Machine-learning estimates, not calculations

hexagonal La2O3, Sr_La-P_O associate
functional: estimated hybrid DFT (HSE06)
pairing energy for P_O⁻ + Sr_La⁻ ⇌ (P_O-Sr_La)²⁻ (positive if bound): -0.05 eV

4H-SiC (P63mc, hexagonal), In_C-Ge_C associate
functional: surrogate hybrid DFT (HSE06)
pairing energy for Ge_C⁺ + In_C²⁺ ⇌ (Ge_C-In_C)³⁺ (positive if bound): 0.08 eV

CuAu-I ordered InGaAs2, Zn_Ga-Mg_In associate, an ordered alloy
functional: surrogate hybrid DFT (HSE06)
pairing energy for EF at the CBM (positive if bound): -0.32 eV

HfSiO4 (I41/amd), B on Si's site next to Nb on Si's site
functional: estimated hybrid DFT (HSE06)
pairing energy for EF at midgap (positive if bound): 0.56 eV

anatase TiO2, Ni_i-C_O associate
functional: surrogate hybrid DFT (HSE06)
pairing energy for C_O⁴⁺ + Ni_i⁺ ⇌ (C_O-Ni_i)⁵⁺ (positive if bound): -0.07 eV

zinc-blende GaAs (F-43m), Al on Ga's site next to interstitial F
functional: estimated hybrid DFT (HSE06)
pairing energy for Al_Ga⁰ + F_i⁻ ⇌ (Al_Ga-F_i)⁻ (positive if bound): 0.23 eV

aluminum nitride AlN, Li_i-V_N associate
functional: ML-estimated hybrid DFT (HSE06)
pairing energy for V_N³⁺ + Li_i⁺ ⇌ (V_N-Li_i)⁴⁺ (positive if bound): -1.23 eV

monoclinic ZrO2 (P21/c), Be on Zr's site next to In on Zr's site
functional: surrogate hybrid DFT (HSE06)
pairing energy for Be_Zr⁺ + In_Zr⁻ ⇌ (Be_Zr-In_Zr)⁰ (positive if bound): 1.02 eV

monoclinic HfO2, C_i-Ba_Hf associate
functional: ML-predicted hybrid DFT (HSE06)
pairing energy for EF at the CBM (positive if bound): -0.7 eV

rutile GeO2 (P42/mnm, tetragonal), S_O-P_O associate
functional: surrogate hybrid DFT (HSE06)
pairing energy for neutral defects (positive if bound): 0.41 eV

alpha-CaF2, V_Ca-In_Ca associate
functional: estimated hybrid DFT (HSE06)
pairing energy for neutral defects (positive if bound): 6.71 eV

theta-Al2O3 (C2/m, monoclinic), interstitial vanadium paired with an oxygen vacancy
functional: ML-estimated hybrid DFT (HSE06)
pairing energy for EF at the VBM (positive if bound): -1.55 eV

indium phosphide InP, V_P-Ge_In associate
functional: ML-predicted hybrid DFT (HSE06)
pairing energy for neutral defects (positive if bound): 0.99 eV

rhombohedral LaAlO3, Sr_Al-Hf_La associate
functional: estimated hybrid DFT (HSE06)
pairing energy for neutral defects (positive if bound): 4.77 eV

β-Ga2O3 (C2/m, monoclinic), Fe_Ga-As_O associate
functional: ML-predicted hybrid DFT (HSE06)
pairing energy for As_O⁻ + Fe_Ga⁰ ⇌ (As_O-Fe_Ga)⁻ (positive if bound): 0.18 eV

beta-Si3N4, O_i-Sr_Si associate
functional: ML-estimated hybrid DFT (HSE06)
pairing energy for Sr_Si⁰ + O_i⁰ ⇌ (Sr_Si-O_i)⁰ (positive if bound): 1.76 eV

Cu2O (Pn-3m), Al on Cu's site next to N on O's site
functional: ML-predicted hybrid DFT (HSE06)
pairing energy for Al_Cu²⁺ + N_O⁻ ⇌ (Al_Cu-N_O)⁺ (positive if bound): 1.68 eV

α-quartz SiO2 (P3221, trigonal), Cu_i-V_Si associate
functional: ML-hybrid DFT (HSE06)
pairing energy for V_Si⁻ + Cu_i⁺ ⇌ (V_Si-Cu_i)⁰ (positive if bound): 4.48 eV

Ge, F_i-N_Ge associate
functional: ML-estimated hybrid DFT (HSE06)
pairing energy for N_Ge⁺ + F_i⁻ ⇌ (N_Ge-F_i)⁰ (positive if bound): 1.13 eV

indium gallium zinc oxide InGaZnO4 (P2/m, monoclinic), Y_Ga-Hf_In associate, an ordered alloy
functional: ML-estimated hybrid DFT (HSE06)
pairing energy for Hf_In⁺ + Y_Ga⁰ ⇌ (Hf_In-Y_Ga)⁺ (positive if bound): 0.15 eV

C (Fd-3m, cubic), Co_i-Zn_C associate
functional: ML-estimated hybrid DFT (HSE06)
pairing energy for neutral defects (positive if bound): 5.07 eV

tetragonal rutile SnO2, N_O-Be_Sn associate
functional: ML-predicted hybrid DFT (HSE06)
pairing energy for Be_Sn⁺ + N_O⁴⁺ ⇌ (Be_Sn-N_O)⁵⁺ (positive if bound): 3.92 eV

cubic Y2O3, N_O-Fe_Y associate
functional: ML-hybrid DFT (HSE06)
pairing energy for Fe_Y⁰ + N_O⁰ ⇌ (Fe_Y-N_O)⁰ (positive if bound): 0.93 eV

tetragonal SrTiO3 (I4/mcm, tetragonal), Y_Ti-Na_Sr associate
functional: surrogate hybrid DFT (HSE06)
pairing energy for neutral defects (positive if bound): 0.13 eV